Neural-network predictions for materials that may not exist (not calculations):

ML-r2SCAN meta-GGA run on amorphous SiYON (31.1 at.% Si, 4.6 at.% Y, 54.6 at.% O and 9.6 at.% N) (remark: a learned potential made the glass) finished: formation energy per atom (ΔEf) = -2.68 eV atom⁻¹
ML-r2SCAN+rVV10 run on amorphous aluminum boron oxide (Al0.56B0.44O1.5) (remark: a learned potential made the glass) finished: formation energy per atom (E_form) = -2.90 eV atom⁻¹
ML-DFT (PBEsol) run on (20-1) Ta3TiVCr3B8 surface (space group C2) finished: surface energy = 3.67 J m-2
ML-r2SCAN meta-GGA run on Eu2Au4Ga3Si (space group P-4m2) finished: bulk elastic modulus = 89 GPa
ML-HSE06 hybrid DFT run on RbK2PuBr6 (space group Cm) finished: estimated VBM–CBM gap = 3.53 eV
ML-r2SCAN+rVV10 run on Y2TeO6 (space group P321), temperature: 300 finished: mean κ_lat at 300 K with no phonon–isotope scattering (r2SCAN phonon BTE) = 4.8 W/m-K
ML-r2SCAN+U and HSE06 run on ordered CuAl0.5Ga0.5O2 (space group P-3m1) finished: total (electronic + ionic) dielectric constant = 8.7
ML-r2SCAN+rVV10 run on Zr5P2S4 in bilayer form (remark: this method failed a lab check) finished: work of separation = 0.374 J m-2
ML-r2SCAN+rVV10 run on RbAg5Te2I8Cl2 (space group I2_12_12_1) finished: bulk elastic modulus = 16.6 GPa
ML-r2SCAN+rVV10 run on rhombohedral Bi2Te3(0001) on rhombohedral SrCN2(01-12), fit 2 (remark: this method failed a lab check) finished: work of separation = 0.27 J m-2
ML-r2SCAN+rVV10 run on SrCuMg2 (space group Cmcm) finished: bulk elastic modulus = 34.8 GPa
ML-r2SCAN meta-GGA run on Sc6PTe3S2 (space group P-6m2) finished: shear elastic modulus = 54 GPa
ML-r2SCAN meta-GGA run on (110) Hf2Ni2AlSb surface (space group I-42d) finished: ionisation energy = 4.12 eV
ML-r2SCAN meta-GGA run on LaThSi3 (space group Cmcm) finished: ΔEf = -0.73 eV atom⁻¹
ML-HSE06 hybrid DFT run on C5ZrMn4O15 (space group Cmm2), N replacing C (remark: further charges may be stable) finished: (0/+) level relative to the valence band maximum = 1.07 eV
ML-HSE06 hybrid DFT run on Cd2Se3Cl (space group C2/c) finished: optical permittivity ε_opt = 6.26
ML-r2SCAN+rVV10 run on CaYAgTe2S (space group Cmcm), neutral S vacancy defect, S-rich finished: formation energy = 3.54 eV
ML-r2SCAN+rVV10 run on SiOF2 (space group P2_1) (remark: without LO-TO splitting) finished: highest Γ-point phonon frequency = 1154 1/cm
ML-DFT (PBEsol) run on Er5Pt4 (space group Pnma) (remark: 4f levels left out) finished: estimated VBM–CBM gap = 0.00 eV
an ML model of a dielectric-dependent hybrid with spin–orbit coupling run on BiAl0.75Y0.25O3/Ba0.5Sr0.5TiO3 heterojunction (substrate: LaGa0.5Sc0.5O3(001)) (remark: this method failed a lab check) finished: conduction band offset (second layer relative to the first layer) = -0.30 eV
ML-r2SCAN meta-GGA run on AlV3O9 (space group Cc) finished: electron band mass = 3.7 m0
ML-r2SCAN meta-GGA run on (001) Li2Pb4(Cl2)5 surface (space group C2/m) finished: ionisation energy = 7.38 eV
ML-r2SCAN meta-GGA run on largely disordered La3Pt–a-HfO2 interface (remark: a learned potential made the glass) finished: work of separation with slabs frozen at the interface geometry = 3.60 J m-2
ML-r2SCAN with HSE06 band edges run on Ca6NdIn2Sb3O18 (space group R3), In vacancy defect (remark: further charges may be stable; 4f levels left out) finished: (−/0) level relative to the valence band maximum = 1.54 eV
ML-r2SCAN+rVV10 with HSE06 band edges run on orthorhombic Sr3P4(100)/C-type Lu2O3(100) interface finished: valence band offset (film relative to the substrate) = 3.22 eV
ML-HSE06+D3 run on NaBe2AlTe4 (space group I-42m) finished: ΔEf = -0.52 eV atom⁻¹
ML-r2SCAN+rVV10 with HSE06 band edges run on Fm-3m NiSi2(110) on F-43m BeS(110) (remark: this method failed a lab check) finished: n-type Schottky barrier = 1.54 eV
ML-r2SCAN meta-GGA run on W3Ca–a-SiO2 interface (remark: a learned potential made the glass) finished: work of separation with slabs frozen at the interface geometry = 2.26 J m-2
ML-DD-RSH-CAM run on Ca3HfZr2N6 (space group C2/m), Si replacing N (remark: further charges may be stable) finished: (−/0) level relative to the valence band maximum = 1.22 eV
ML-HSE06 with spin–orbit coupling run on In0.8125Ga0.1875P/AlSb on InP0.8125Sb0.1875(001) (remark: this method failed a lab check) finished: conduction band offset (second layer relative to the first layer) = 0.79 eV
ML-r2SCAN+rVV10 run on amorphous In55Co26Ge19 oxide (remark: a learned potential made the glass) finished: Young's modulus (Y) = 100 GPa
ML-r2SCAN+rVV10 with HSE06 band edges run on tetragonal Ba3SiO5(001)/hexagonal ZnO(10-10) interface finished: valence band offset (film relative to the substrate) = 1.32 eV